Estimated by a model fitted to DFT

Q: What does ML-r2SCAN+rVV10 give for the MoN (10-10)/Fe3Si (110) interface?
A: The interfacial work of separation is 3.83 J m-2.

Q: What does ML-r2SCAN+rVV10 give for P63/mmc AuSn(10-10) on P6/mmm TaB2(10-11)?
A: The interfacial work of separation is 1.33 J m-2.

Task: estimate the ML-r2SCAN+rVV10 result for the ScPt3 (100)/NiGe (001) interface.
Answer: interfacial work of separation 3.33 J m-2

Task: estimate the ML-r2SCAN+rVV10 result for the Ni3Ge (111)/cubic GeTe (111) interface (remark: this method failed a lab check: work of separation).
Answer: interfacial work of separation 1.55 J m-2

Q: What does ML-r2SCAN+rVV10 give for the Ta2Ni (211)/MoN (11-20) interface?
A: The interfacial work of separation is 4.83 J m-2.

Q: What does ML-r2SCAN+rVV10 give for P63/mmc Mg(0001) on I41/amd YSi2(103)?
A: The interfacial work of separation is 1.38 J m-2.

Task: estimate the ML-r2SCAN+rVV10 result for the PdGe (011)/Rh (111) interface.
Answer: interfacial work of separation 3.23 J m-2

Task: estimate the ML-r2SCAN+rVV10 result for Cu3Au(111) on VSi2(0001) (C40 structure) (remark: this method has passed no lab check, and failed one on pairs that react).
Answer: interfacial work of separation 3.13 J m-2